These calculated values have been blurred a little, so none is exact

At the approximate r2SCAN level, Cu migration by the interstitial mechanism in Y3Al5O12 (space group Ia-3d) (garnet, charge +1) shows a barrier to long-range migration in three dimensions of 0.13 eV.

According to approximate r2SCAN, Au migration by the vacancy mechanism in TaN (space group P-6m2) (WC-type, on Ta's site, paired with a vacancy of Ta) has a migration barrier within the (0 0 1) plane of 3.12 eV.

At the approximate r2SCAN level, Cl migration by the vacancy mechanism in GeO2 (space group P3121) (α-quartz, on O's site, paired with a vacancy of O, charge +3) (remark: The guest and the vacancy have formal charges of one sign, so they may repel, and be kept together only by the definition) shows a [0 0 1] migration barrier of 2.66 eV.

At the approximate HSE06 level, diffusion of interstitial Ge in zinc-blende CdTe (charge state +2) shows a barrier to long-range migration in three dimensions of 0.82 eV.

At the approximate HSE06 level, As on Si's site next to P on C's site in 4H-SiC (space group P63mc) (remark: As_Si–P_C(0) can rearrange into a lower defect) shows an association energy (positive = bound) for Fermi energy at the conduction band edge of 0.58 eV.

According to approximate HSE06, a complex of Mg substituting for In and Si substituting for In in bixbyite In2O3 (remark: the host may rearrange around Mg_In–Si_In(+2); the host may rearrange around Mg_In(+1)) has an association energy (positive = bound) for Mg_In[+] + Si_In[+] → (Mg_In-Si_In)[2+] of 0.95 eV.

According to approximate HSE06, a complex of Cd substituting for Ga and S substituting for N in wurtzite GaN has an association energy (positive = bound) for Fermi energy at the conduction band edge of 0.85 eV.

According to approximate HSE06, a missing Be atom in wurtzite BeO has a double acceptor level (-/2-) above E_v of 1.76 eV.

At the approximate HSE06 level, a complex of a substitutional As atom and a substitutional S atom in diamond-cubic Ge (remark: at or just beyond a band edge in HSE06) shows a transition level (+/-) above E_v of 0.94 eV.

At the approximate HSE06 level, a complex of Cu substituting for Ga and a Ga-on-As antisite in zinc-blende GaAs (remark: Cu_Ga–Ga_As can rearrange into a lower defect) shows an association energy (positive = bound) for Cu_Ga[-] + Ga_As[-] → (Cu_Ga-Ga_As)[2-] of 0.83 eV.

According to approximate HSE06, a complex of a substitutional C atom and an interstitial Ni atom in diamond cubic Si has an association energy (positive = bound) for neutral defects of 0.36 eV.

According to approximate HSE06, a complex of P substituting for Si and an interstitial H atom in β-Si3N4 (space group P63/m) has an association energy (positive = bound) for P_Si[-] + H_i[-] → (P_Si-H_i)[2-] of 0.84 eV.